Formula  Symmetry  Case  Method  Remark  Result
Ba3AcH16IrRh3  P-1  -  ML-HSE  -  predicted E_g 0.1 eV
ZrCr₂ contact to β-Ga₂O₃(100)  -  -  ML-r²SCAN  -  interfacial energy γ -2.4 J/m^2
NaMgAs(001) [P4/nmm]/MgB₇(011) [Imma] heterostructure  -  -  ML-r2SCAN+rVV10 with HSE06 band edges  -  valence band discontinuity ΔE_v (positive if higher in NaMgAs) 0.0 eV
amorphous Ga42Li37Ta21 oxide  -  -  ML-r2SCAN with HSE06's shift  a learned potential made the glass; this method failed a lab check  predicted Tauc gap energy E_T 4.7 eV
Sb₃Si electrode on ZrO₂  -  -  ML-r²SCAN  a learned potential made the glass  unrelaxed interfacial separation energy per unit area 0.5 J/m^2
Au₂CSe  Amm2  -  ML-HSE  -  predicted E_g 0.0 eV
La₂Cu₇Ni₂Pt₄  I4/mmm  -  ML-r²SCAN  -  bare plasma frequency ω_pl 3.3 eV
Ca2VAgWO8  P1  Ag and W on each other's sites, charge: 0  ML-r2SCAN+U  -  total energy change on exchanging the positions of two nearby atoms 3.2 eV